Hf₅Mn₂O₃₀Pb₁₀Ti₃ [C2/c, No. 15], neutral vacant O site, O-rich chemical potentials by ML-r2SCAN => defect formation energy 3.07 eV
K₄O₂Se₄SiTi [P2₁/m, No. 11] by ML-r2SCAN => incompressibility 19.5 GPa
non-crystalline Al-B-O-N (cation ratio Al:B = 53:47, N/(N+O) = 0.34) by ML-r2SCAN+rVV10 (remark: a learned potential made the glass) => volumetric mass density 2.66 g/cc
Ag₁₅Al₁₆S₈Se₂₄Tl [P1, No. 1] by ML-r2SCANh => formation enthalpy -0.83 eV/atom
Im-3m Ta(110) on I-4 BAsO4(100), fit 2 by ML-r2SCAN+rVV10 (remark: this method failed a lab check) => separation work 3.94 J m-2
HfSe₄Si(101) [I4₁/amd, No. 141], from the bulk band edges by ML-HSE06 => VBM depth below vacuum 5.90 eV
Ge/ZnS0.375Te0.625 on GaAs(110) by ML-HSE06 + SOC (remark: this method failed a lab check) => valence band step from ZnS₀.₃₇₅Te₀.₆₂₅ to Ge 0.83 eV
Ca14CdZnO16 [P4/mmm] by ML-r2SCAN (remark: without LO-TO splitting) => ω_max(Γ) 522 1/cm
CuGa₂Y₇ [I4/mmm, No. 139] by ML-r2SCAN => Drude plasma energy ħΩ_p 1.82 eV
film of Al₃Pt on a-SiO₂ by ML-r2SCAN (remark: a learned potential made the glass) => work of separation with slabs frozen at the interface geometry 0.90 J m-2
non-crystalline Sm–Si–Sb–S (17 at.% Sm, 7 at.% Si, 21 at.% Sb and 55 at.% S) by ML-r2SCAN+D3 (remark: a learned potential made the glass) => estimated energy gap excluding band tails 2.03 eV
In4Si2F3 [P-3m1] by ML-r2SCAN+rVV10 => formation enthalpy -1.28 eV/atom
La₅NpS₉Se₂Tl₃ [P2₁/m, No. 11] by ML-r2SCAN+rVV10 => effective mass of electrons 8.5 m₀
MgMnO₁₈Sr₆V₄ [P1, No. 1], absolute temperature 300 K by ML-r2SCAN => isotopically pure κph 1.50 W/(m·K)
Fe₂Ru₃Sc [P4/mmm, No. 123] by ML-r2SCAN => modulus of rigidity 93 GPa
Fm-3m YSb(100) on Fm-3m Li3Sb(111) by ML-r2SCAN+rVV10 (remark: this method failed a lab check) => separation work 0.78 J m-2